Surrogate-model predictions

rhombohedral As (0001) on cubic K2S (111) was studied in estimated r2SCAN+rVV10 (remark: this method failed a lab check: work of separation), where its ideal work of separation equals 0.3 J/m2.

Within estimated r2SCAN+rVV10, monoclinic Pt6Si5 (001) on tetragonal Sn (100) is found to have an ideal work of separation of 2 J/m2.

Within estimated r2SCAN+rVV10, P-3m1 Sb2Te(0001) on P63/mmc Cr2AlC(0001) is found to have an ideal work of separation of 2.4 J/m2.

Within estimated r2SCAN+rVV10, WO3 (−101) covered by Pt3Sn (111) (remark: this method failed a lab check: a work of adhesion's change between two substrates) is found to have an ideal work of separation of 0.6 J/m2.

P-3m1 Ta2C(0001) on Pm-3m SrMg(111) was studied in estimated r2SCAN+rVV10, where its ideal work of separation equals 2.7 J/m2.

Within estimated r2SCAN+rVV10, hexagonal Ti2AlN (10-10) on orthorhombic V6Si5 (011) is found to have an ideal work of separation of 2.4 J/m2.

tetragonal Ti2N (210) on cubic Co2FeAl (110) was studied in estimated r2SCAN+rVV10, where its ideal work of separation equals 4 J/m2.

R-3 La4Ti3O12(0001) on Pnma BaBr2(001) was studied in estimated r2SCAN+rVV10, where its ideal work of separation equals 0.6 J/m2.

hexagonal NbSe2 (0001) on tetragonal RuO2 (100) was studied in estimated r2SCAN+rVV10, where its ideal work of separation equals 0.4 J/m2.

tetragonal MoO2 (100) on cubic ThTe (111) was studied in estimated r2SCAN+rVV10, where its ideal work of separation equals 3.1 J/m2.

Within estimated r2SCAN+rVV10, hexagonal Cr2AlC (0001) on cubic CoAl (100) is found to have an ideal work of separation of 5.9 J/m2.

Within estimated r2SCAN+rVV10, TiSi2 (010) (Cmcm) on cubic KI (100) (remark: this method failed a lab check: work of separation) is found to have an ideal work of separation of 0.5 J/m2.

Within estimated r2SCAN+rVV10, rhombohedral Al4C3 (0001) on cubic ZnTe (111)B is found to have an ideal work of separation of 0.2 J/m2.

Within estimated r2SCAN+rVV10, Zr-terminated CaZrO3 (010) covered by Hf (0001) (remark: this method failed a lab check: a work of adhesion's change between two substrates) is found to have an ideal work of separation of 2.2 J/m2.

Within estimated r2SCAN+rVV10, tetragonal TiSb2 (112) on hexagonal Pd2Si (0001) is found to have an ideal work of separation of 2.2 J/m2.

Within estimated r2SCAN+rVV10, orthorhombic NiGe (001) on tetragonal Gd2BiO2 (101) is found to have an ideal work of separation of 1.1 J/m2.

I4/mcm Co2B(110) on Pm-3n V3Sb(100) was studied in estimated r2SCAN+rVV10, where its ideal work of separation equals 5 J/m2.

Within estimated r2SCAN+rVV10, TiSi2 (021) (Cmcm) on cubic SrTiO3 (110) (remark: this method failed a lab check: work of separation) is found to have an ideal work of separation of 1.3 J/m2.

Zn(0001) on LaAlO3(10−14) (rhombohedral perovskite structure) was studied in estimated r2SCAN+rVV10 (remark: this method failed a lab check: a work of adhesion's change between two substrates), where its ideal work of separation equals 0.8 J/m2.

hexagonal Ti2InN (0001) on orthorhombic TaNi3 (010) was studied in estimated r2SCAN+rVV10, where its ideal work of separation equals 5.3 J/m2.

Ibam Ti6Ge5(011) on I4/mcm Ta2Ni(101) was studied in estimated r2SCAN+rVV10, where its ideal work of separation equals 4.1 J/m2.

monoclinic Zn2V2O7 (111) on orthorhombic La4O4Se3 (110) was studied in estimated r2SCAN+rVV10, where its ideal work of separation equals 1.1 J/m2.

hexagonal Zr (10-10) on tetragonal CoPt (001) was studied in estimated r2SCAN+rVV10, where its ideal work of separation equals 5.1 J/m2.

orthorhombic ZrPtGe (001) on monoclinic PbTi3O7 (001) was studied in estimated r2SCAN+rVV10 (remark: this method failed a lab check: work of separation), where its ideal work of separation equals 2.1 J/m2.

cubic Pt (100) on tetragonal InGaP2 (100) [zincblende (110)] was studied in estimated r2SCAN+rVV10 (remark: this method failed a lab check: work of separation), where its ideal work of separation equals 3.5 J/m2.

orthorhombic RuB2 (100) on cubic PdCu3 (110) was studied in estimated r2SCAN+rVV10, where its ideal work of separation equals 3.5 J/m2.

Within estimated r2SCAN+rVV10, hexagonal BaAl2O4 (0001) on cubic InSb (111)B is found to have an ideal work of separation of 0.8 J/m2.

Within estimated r2SCAN+rVV10, Pnma NiGe(101) on R-3m Sr2NBr(0001) (remark: this method failed a lab check: work of separation) is found to have an ideal work of separation of 0.4 J/m2.

Pm-3m FeRh(110) on Fd-3m HfW2(110) was studied in estimated r2SCAN+rVV10, where its ideal work of separation equals 4.8 J/m2.

I4/mmm In(110) on P21/m PbTi3O7(001) was studied in estimated r2SCAN+rVV10 (remark: this method failed a lab check: work of separation), where its ideal work of separation equals 0.6 J/m2.

tetragonal BaTiO3 (100) on tetragonal BaTe3 (001) was studied in estimated r2SCAN+rVV10, where its ideal work of separation equals 0.4 J/m2.

cubic Li (100) on TiO2 (110) (P4_2/mnm) was studied in estimated r2SCAN+rVV10 (remark: this method failed a lab check: work of separation), where its ideal work of separation equals 2.2 J/m2.